According to ML-r2SCAN, HfMg<sub>6</sub>Cd<sub>3</sub>Cu<sub>4</sub>Hg<sub>6</sub>Te<sub>19</sub> in C2/c, #15 has a compression modulus of 41.2 GPa. At the ML-r2SCAN level, Sc3MnGa3 in C2/m shows a compression modulus of 84 GPa. According to ML-r2SCAN+U, MgCr<sub>2</sub>TeO<sub>8</sub> in Cmmm, #65 has a compression modulus of 198 GPa. According to ML-r2SCAN, Ga2Fe3Cu3Sn8 in Pmm2 has a compression modulus of 78 GPa. At the ML-r2SCAN level, Ca<sub>6</sub>V<sub>7</sub>Pd<sub>15</sub>Au<sub>4</sub> in R-3m, #166 shows a compression modulus of 113 GPa. According to ML-r2SCAN+rVV10, PbThN<sub>2</sub> in Pnma, #62 has a compression modulus of 80 GPa. At the ML-r2SCAN level, CuPd<sub>4</sub> in I4/mmm, #139 shows a compression modulus of 179 GPa. At the ML-r2SCAN level, HfNi<sub>5</sub>Sb<sub>3</sub> in P6<sub>3</sub>/mcm, #193 shows a compression modulus of 147 GPa. According to ML-r2SCAN, Zr3Pt2N2 in R-3m has a compression modulus of 206 GPa. At the ML-r2SCAN+rVV10 level, Ti<sub>23</sub>MoP<sub>25</sub>Br<sub>12</sub>F<sub>11</sub> in Pmm2, #25 shows a compression modulus of 43.9 GPa. According to ML-r2SCAN, NaGaSnO4 in P21/c has a compression modulus of 128 GPa. At the ML-r2SCAN+rVV10 level, Ac<sub>2</sub>Sn<sub>3</sub>As<sub>3</sub>Pd<sub>7</sub> in Cmcm, #63 shows a compression modulus of 113 GPa.